Properties predicted by machine learning for known or invented materials

With ML-r²SCAN+U, we obtain for Sr3FeRhO6 [R-3c] a conduction-band effective mass of 20.2 mₑ.
Calculations on the crystalline TaN–amorphous ZrO2 interface, with 4.5 O/nm² at the interface with ML-r2SCAN (remark: a learned potential made the glass; this method failed a lab check) yield a WF_eff of 4.86 eV.
Calculations on migration of the Zn interstitial in ZnPtAl [Pnma, No. 62] (path: the easiest) with ML-r²SCAN on a learned potential's paths yield a barrier height for migration of 0.28 eV.
With ML-r2SCAN, we obtain for GeO5S(100) surface [Pnma, No. 62] a VBM depth below vacuum of 9.18 eV.
With an ML model of the study of adsorption in HSE06+D4 (starting from r²SCAN's structures), we obtain for the (20-21) surface of ZrAu4Zn6 [P-6m2] an OH adsorption energy (HSE06+D4) of -1.53 eV.
Calculations on Al5Mn2Y(001) surface [I4/mmm, No. 139] with ML-r2SCAN yield a surface formation energy of 1.50 J/m².
Calculations on CaMn5As3 [P21/m] with ML-r2SCAN yield a plasma energy ħω_p of 1.40 eV.
Calculations on amorphous Ge17Sb4Te79 (at.%) with ML-r²SCAN+D3 (remark: a learned potential made the glass) yield a ΔEf of 0.08 eV/atom.
Calculations on AlAs0.0625Sb0.9375/In0.8125Ga0.1875P on InP(001) with ML-HSE06 with spin–orbit coupling (remark: this method failed a lab check) yield a conduction band discontinuity ΔEc (positive if higher in In0.8125Ga0.1875P) of -0.54 eV.
Calculations on double-layer Au2S with ML-r²SCAN+rVV10 (remark: this method failed a lab check) yield a W_sep of 0.357 J/m².
With an ML model of the study of a defect (r²SCAN, against HSE06's band edges), we obtain for a Na_i center in MgBaO2 [P3_121, No. 152] (remark: further charges may be stable) an E_f(defect) at EF = (EV + EC)/2 for the most favorable chemical potentials of 0.04 eV.
Calculations on Al2CaO4 [P2_1, No. 4] with ML-r²SCAN+rVV10 yield a static εr of 8.9.
With ML-r2SCAN, we obtain for Zn4AuPt2 [Cmmm, No. 65] a predicted bandgap energy of 0.00 eV.
With ML-r2SCAN, we obtain for the (0001) surface of CdGa4As4Se [R3m] a VBM depth below vacuum of 4.84 eV.
Calculations on amorphous Si0.61Al0.32Ta0.07O1.507N0.245 with ML-r2SCAN (remark: a learned potential made the glass) yield a ΔEf of -2.65 eV/atom.
Calculations on Cd2MgRb2Si2H10 [C2/c, No. 15] with ML-HSE06 yield a predicted bandgap energy of 2.75 eV.